Estimated by a model fitted to DFT

Y$_2$BiO$_2$ (101)/Pt$_3$Ge$_2$ (100) interface by ML-predicted r2SCAN+rVV10 => interface separation energy 1.8 J/m²
ZnSnAs$_2$ (110)/KNdS$_2$ (0001) interface by ML-predicted r2SCAN+rVV10 => interface separation energy 0.3 J/m²
WTe$_2$ (001)/ZrGeO$_4$ (112) interface by ML-predicted r2SCAN+rVV10 (remark: this method failed a lab check: work of separation) => interface separation energy 0.5 J/m²
BaCO$_3$ (100)/GeF$_2$ (101) interface by ML-predicted r2SCAN+rVV10 => interface separation energy 0.6 J/m²
PtGeSe (010)/CaCl$_2$ (010) interface by ML-predicted r2SCAN+rVV10 => interface separation energy 0.3 J/m²
NbGa$_3$ (001)/TaN (10-10) [P-62m] interface by ML-predicted r2SCAN+rVV10 => interface separation energy 3.2 J/m²
CoPt (100)/CaCd$_2$Sb$_2$ (01-11) interface by ML-predicted r2SCAN+rVV10 (remark: this method failed a lab check: work of separation) => interface separation energy 2.4 J/m²
Pd$_3$Te$_2$ (010)/Sr$_2$Si (001) interface by ML-predicted r2SCAN+rVV10 (remark: this method failed a lab check: work of separation) => interface separation energy 1.7 J/m²